Estimates, from a fitted model

For each compound: ML-estimated static dielectric constant ε_s; ML-estimated total thermal conductivity [W/(m K)]
SrTi2Pb0.96C0.04O6 568, 2.60
R-3 Ba3Nb3O12Y 40.7, 1.07
NaSi2BiO6 10.7, 1.84
Cu3(AlO3)2 10.5, 6.1
Sr2YSnF11 8.7, 1.18
AgTa0.48Nb0.52O3 404, 1.92
Al0.8ZnGa1.2O4 9.6, 8.5
P63/mmc Si3SbPO3 10.6, 4.95
K2SiI6O18 10.4, 0.94
xenon dibromide (XeBr2) 5.4, 1.06
Li2Ba(SO4)2 8.2, 1.75
K3Ga3Bi2O9 12.1, 1.81
Mg2Zr2As4PdO17 9.3, 3.72
TbZrTaO6 26.6, 2.48
SrGd2Ti3O10 78, 1.55
Zr(SO3)2 11.7, 3.68
HoZrNbO6 24.3, 2.29
R-3m Rb0.16Tl1.84SrSe2O8 12.0, 0.92
Pnma HoFe0.6Cr0.4O3 22.5, 3.38
Be0.5Mg0.5O 8.7, 33.3
Mg0.86Be0.14O 10.0, 14.2
P2/m Li0.495Na0.005CoO2 11.9, 6.0
Sr3Nb2ZnO9 45.6, 2.09
ErLuO3 17.6, 3.53
RbZn2AlBr2O3 5.6, 1.90
Nb0.97P0.03NO 28.4, 7.7
vanadium dioxyfluoride (VO2F) 23.3, 3.11
Ca0.07Sr0.93MnO3 56, 3.02
P-421m BaCa2Si2O7 10.6, 1.93
Pn-3m Cu1.83Ni0.17O 7.7, 4.22
ErTaCO6 17.5, 2.63
SrPr2NiO5 22.9, 2.38